- Gd2As (space group I4/mmm, no. 139): ML-r²SCAN+rVV10 estimated E_g 0.00 eV
- FeAlSi2 (space group P4/nmm, no. 129): ML-r²SCAN estimated E_g 0.00 eV